Machine-learning estimates, not calculations

formula	space group	case	theory	remark	result
monoclinic ZrO2	-	Zr-site Cd with an adjacent Zr vacancy in the -6 charge state	ML-estimated r2SCAN	-	kinetic barrier to long-range diffusion 2.15 eV
wurtzite AlN	P63mc	La_Al-Li_i complex	ML-HSE06	-	binding energy in the neutral charge state 0.49 eV
Sc2O3	Ia-3	-1 state of interstitial Sb atoms, bixbyite	ML-estimated r2SCAN	-	long-range migration barrier 1.23 eV
C	Fd-3m	nearest-neighbor pair of a Mn atom occupying a C site and As in place of one C atom	surrogate HSE06	-	binding energy (positive if they attract) (As_C(+1) + Mn_C(+1) → As_C–Mn_C(+2)) -1.38 eV
4H-SiC	-	In on Si's site next to Mg on Si's site	estimated HSE06	-	binding energy (positive if they attract) (In_Si(-1) + Mg_Si(-2) → In_Si–Mg_Si(-3)) -0.96 eV
β-Ga2O3	C2/m	Cl on the O sublattice as a nearest neighbour of a single Li atom replacing Ga	ML-estimated HSE06	-	complex binding energy, Cl_O(+1) + Li_Ga(-1) → Cl_O–Li_Ga(0) 1.39 eV
HfZrO4	Pc	Te-on-O substitution immediately neighbouring the O_i defect, an ordered alloy	ML-predicted HSE06	-	binding energy for Te_O(0) + O_i(0) → Te_O–O_i(0) 1.61 eV
anatase TiO2	-	1NN complex of interstitial F with a single Li atom replacing Ti	ML-HSE06	-	neutral complex dissociation energy 1.31 eV
cubic ZnTe	-	N_Te-Te_i pair	ML-HSE06	shallow levels aren't counted	transition level above valence band (0/-1) 0.67 eV
germanium	-	nearest-neighbor pair of a Ni atom at an interstitial site and substitutional Ga on the Ge sublattice	ML-estimated HSE06	-	binding energy (Fermi level at the valence band's top) 0.39 eV
c-BN	-	1NN complex of the Ga-on-B substitution with the Mo-on-B substitution	surrogate HSE06	-	defect-pair binding energy for Ga_B(-1) + Mo_B(-1) → Ga_B–Mo_B(-2) 0.66 eV
HfO2	-	S interstitial in the 0 charge state, monoclinic	ML-estimated HSE06	-	migration enthalpy 1.77 eV